Estimates, from a fitted model

Inset: Ge$_{0.02}$Zr$_{0.98}$O$_{2}$; ML-estimated refraction index = 2.2. Inset: Mn$_{0.01}$Fe$_{0.2625}$Ni$_{0.7875}$Ge$_{0.96}$H$_{6}$O$_{6}$; ML-estimated refraction index = 1.7.